Estimated by a model fitted to DFT

3C-SiC (F-43m), Cl on C's site next to Zn on Si's site by estimated HSE06 → pair binding energy (Cl_{C}³⁺ + Zn_{Si}²⁻ -> (Cl_{C}–Zn_{Si})⁺, > 0 is attractive) 3.83 eV
wurtzite aluminium nitride (P63mc), silicon–tin defect pair (Si_{Al}–Sn_{Al}) by ML-HSE06 → pair binding energy (Fermi energy at the valence band edge, > 0 is attractive) -0.5 eV
h-BN (P63/mmc), Na on B's site next to P on N's site by surrogate HSE06 → pair binding energy (Na_{B}⁰ + P_{N}⁺ -> (Na_{B}–P_{N})⁺, > 0 is attractive) 4.43 eV
hexagonal gallium mononitride, lanthanum–vacancy defect pair (La_{Ga}–Vac_{Ga}) by estimated HSE06 → pair binding energy (Fermi energy at mid-gap, > 0 is attractive) 1.13 eV
CuAu-I ordered InGaAs2 (P-4m2), interstitial C next to interstitial H, an ordered alloy by ML-estimated HSE06 → pair binding energy (neutral defects, > 0 is attractive) 1.04 eV
zinc-blende gallium monophosphide (F-43m), aluminum–titanium defect pair (Al_{Ga}–Ti_{Ga}) by surrogate HSE06 → pair binding energy (Fermi energy at mid-gap, > 0 is attractive) 0.02 eV
cubic boron monoarsenide, phosphorus–hydrogen defect pair (P_{As}–H_{i}) by surrogate HSE06 → pair binding energy (Fermi energy at mid-gap, > 0 is attractive) 0.59 eV
tetragonal germanium oxide, lithium–magnesium defect pair (Li_{Ge}–Mg_{Ge}) by ML-predicted HSE06 → pair binding energy (Li_{Ge}⁰ + Mg_{Ge}⁻ -> (Li_{Ge}–Mg_{Ge})⁻, > 0 is attractive) 1.58 eV
beta-trisilicon tetranitride, carbon–gallium defect pair (C_{N}–Ga_{N}) by ML-estimated HSE06 → pair binding energy (C_{N}⁻ + Ga_{N}²⁻ -> (C_{N}–Ga_{N})³⁻, > 0 is attractive) -0.68 eV
corundum (aluminium oxide), hafnium–sodium defect pair (Hf_{Al}–Na_{i}) by estimated HSE06 → pair binding energy (Hf_{Al}⁻ + Na_{i}⁻ -> (Hf_{Al}–Na_{i})²⁻, > 0 is attractive) 1.78 eV
cubic gallium(III) antimonide, carbon–nitrogen defect pair (C_{Sb}–N_{Sb}) by ML-predicted HSE06 → pair binding energy (neutral defects, > 0 is attractive) -0.19 eV
periclase (magnesium monoxide), beryllium–vacancy defect pair (Be_{Mg}–Vac_{O}) by estimated HSE06 → pair binding energy (Be_{Mg}⁰ + Vac_{O}⁺ -> (Be_{Mg}–Vac_{O})⁺, > 0 is attractive) 0.52 eV
2H-molybdenum(IV) sulfide (P63/mmc), calcium–copper defect pair (Ca_{Mo}–Cu_{Mo}) by ML-predicted HSE06 → pair binding energy (neutral defects, > 0 is attractive) 1.29 eV
zinc-blende InP (F-43m), Ca on In's site next to interstitial Co by surrogate HSE06 → pair binding energy (neutral defects, > 0 is attractive) 1.88 eV
monoclinic hafnium dioxide, titanium–cobalt defect pair (Ti_{Hf}–Co_{i}) by estimated HSE06 → pair binding energy (Ti_{Hf}⁰ + Co_{i}⁺ -> (Ti_{Hf}–Co_{i})⁺, > 0 is attractive) 0.37 eV
alpha-quartz SiO2 (P3221), Mg on Si's site next to interstitial O by surrogate HSE06 → pair binding energy (Mg_{Si}⁺ + O_{i}⁺ -> (Mg_{Si}–O_{i})²⁺, > 0 is attractive) 2.57 eV
wurtzite BeO (P63mc), F on O's site next to Si on Be's site by ML-estimated HSE06 → pair binding energy (F_{O}⁺ + Si_{Be}²⁺ -> (F_{O}–Si_{Be})³⁺, > 0 is attractive) -1.9 eV
c-elemental silicon, arsenic–germanium defect pair (As_{Si}–Ge_{Si}) by ML-HSE06 → pair binding energy (neutral defects, > 0 is attractive) -0.01 eV
zinc-blende ZnS (F-43m), Ag on Zn's site next to Na on Zn's site by surrogate HSE06 → pair binding energy (neutral defects, > 0 is attractive) 0.55 eV
HfZrO4 (hafnium zirconate) (Pc), tantalum–yttrium defect pair (Ta_{Zr}–Y_{Hf}), ordered alloy by ML-HSE06 → pair binding energy (neutral defects, > 0 is attractive) 4.35 eV
Cu2O (dicopper oxide) (Pn-3m), pair made of an oxygen antisite on the copper site and a vanadium interstitial by ML-HSE06 → pair binding energy (Fermi energy at mid-gap, > 0 is attractive) 3 eV
zinc-blende GaAs (F-43m), In on Ga's site next to Si on Ga's site by ML-predicted HSE06 → pair binding energy (neutral defects, > 0 is attractive) 0.02 eV
β-gallia (C2/m), vacancy–chromium defect pair (Vac_{Ga}–Cr_{i}) by ML-estimated HSE06 → pair binding energy (Vac_{Ga}²⁻ + Cr_{i}²⁺ -> (Vac_{Ga}–Cr_{i})⁰, > 0 is attractive) 4.4 eV
cubic scandium(III) oxide, chlorine–nitrogen defect pair (Cl_{O}–N_{O}) by surrogate HSE06 → pair binding energy (Cl_{O}⁺ + N_{O}⁺ -> (Cl_{O}–N_{O})²⁺, > 0 is attractive) 0.26 eV
bixbyite indium sesquioxide (Ia-3), magnesium–indium defect pair (Mg_{In}–In_{i}) by ML-estimated HSE06 → pair binding energy (Fermi energy at mid-gap, > 0 is attractive) 2.6 eV
wurtzite ZnO (P63mc), Cu on Zn's site next to Cu on Zn's site by surrogate HSE06 → pair binding energy (Cu_{Zn}⁰ + Cu_{Zn}⁰ -> (Cu_{Zn}–Cu_{Zn})⁰, > 0 is attractive) 0.19 eV
zinc-blende SiGe, selenium–fluorine defect pair (Se_{Si}–F_{i}), ordered alloy by surrogate HSE06 → pair binding energy (Se_{Si}⁰ + F_{i}⁻ -> (Se_{Si}–F_{i})⁻, > 0 is attractive) 0.37 eV
hafnon (hafnium(IV) silicate), molybdenum–phosphorus defect pair (Mo_{Si}–P_{Si}) by estimated HSE06 → pair binding energy (neutral defects, > 0 is attractive) 1.41 eV
zircon-type ZrSiO4, beryllium–lithium defect pair (Be_{Zr}–Li_{Zr}) by ML-predicted HSE06 → pair binding energy (Fermi energy at mid-gap, > 0 is attractive) -1.57 eV
C (carbon) (Fd-3m), oxygen–fluorine defect pair (O_{C}–F_{i}) by surrogate HSE06 → pair binding energy (O_{C}⁻ + F_{i}⁻ -> (O_{C}–F_{i})²⁻, > 0 is attractive) 1.05 eV